Machine-learning estimates:

compound	symmetry	system	theory	result
AlNNd<sub>3</sub>	Pm-3m, No. 221	neutral neodymium vacancy defect, Nd-rich limit	ML-r2SCAN+rVV10	formation energy 2.43 eV
Ac<sub>2</sub>BaO<sub>4</sub>	R-3m, No. 166	-	ML-r2SCAN+rVV10	predicted band gap 3.37 eV